ML-r²SCAN gives Sb–Te–Se glass (58 at.% Sb, 33 at.% Te and 9 at.% Se) (remark: a learned potential made the glass) a static dielectric constant of 41.8. ML-r²SCAN predicts that Si0.63La0.31Ba0.06Ox glass (remark: a learned potential made the glass) has a static dielectric constant of 10.4. ML-r²SCAN predicts that Ge–Si–Se glass (11 at.% Ge, 10 at.% Si and 79 at.% Se) (remark: a learned potential made the glass) has a static dielectric constant of 7.19. ML-r²SCAN predicts that Si-Y-B-O-N glass (cation ratio Si:Y:B = 45:36:19, N/(N+O) = 0.64) (remark: a learned potential made the glass) has a static dielectric constant of 12.6.